# Properties predicted by machine learning for known or invented materials (not first-principles results)

Calculations on amorphous Al70Bi30 oxide with ML-r²SCAN+rVV10 (remark: a learned potential made the glass) yield a Young modulus of 100 GPa.
With ML-r²SCAN+rVV10, we obtain for a-Si94H6 (mass density 2.280 g cm⁻³) (remark: a learned potential made the glass) a Young modulus of 110 GPa.
With ML-r²SCAN+rVV10, we obtain for amorphous Fe70P30 oxide (remark: a learned potential made the glass) a Young modulus of 71 GPa.
With ML-r²SCAN+rVV10, we obtain for a-Sn8W5Ge26Se61 (at.%) (remark: a learned potential made the glass) a Young modulus of 20 GPa.
Calculations on a-(Al2O3)0.71(Bi2O3)0.29 with ML-r²SCAN+rVV10 (remark: a learned potential made the glass) yield a Young modulus of 102 GPa.
Calculations on amorphous Sb32As13Ge19Se36 with ML-r²SCAN+rVV10 (remark: a learned potential made the glass) yield a Young modulus of 27 GPa.
Calculations on amorphous Hf85Nb15 oxide with ML-r²SCAN+rVV10 (remark: a learned potential made the glass) yield a Young modulus of 141 GPa.
Calculations on a-(ZnO)0.47(SnO2)0.35(WO3)0.18 with ML-r²SCAN+rVV10 (remark: a learned potential made the glass) yield a Young modulus of 93 GPa.
With ML-r²SCAN+rVV10, we obtain for a-(SiO2)0.552(ZrO2)0.343(Al2O3)0.105 (remark: a learned potential made the glass) a Young modulus of 87 GPa.
Calculations on a-(SrO)0.446(CaO)0.411(La2O3)0.143 with ML-r²SCAN+rVV10 (remark: a learned potential made the glass) yield a Young modulus of 60 GPa.
Calculations on a-Ga17Sb33Te50 (at.%) with ML-r²SCAN+rVV10 (remark: a learned potential made the glass) yield a Young modulus of 24 GPa.
With ML-r²SCAN+rVV10, we obtain for amorphous Ta57W30Si13 oxide (remark: a learned potential made the glass) a Young modulus of 62 GPa.
With ML-r²SCAN, we obtain for a-Co63P16N21 (at.%) (remark: a learned potential made the glass; the modulus is about 15% above a fully relaxed glass's) a Young modulus of 160 GPa.
Calculations on amorphous Si80Y15Al5 oxide with ML-r²SCAN+rVV10 (remark: a learned potential made the glass) yield a Young modulus of 71 GPa.
Calculations on W45Ir44Au11 metallic glass (at.%) with ML-r²SCAN (remark: a learned potential made the glass; the modulus is about 15% above a fully relaxed glass's) yield a Young modulus of 193 GPa.
With ML-r²SCAN+rVV10, we obtain for amorphous As32Sb24Ga16Se28 (remark: a learned potential made the glass) a Young modulus of 33 GPa.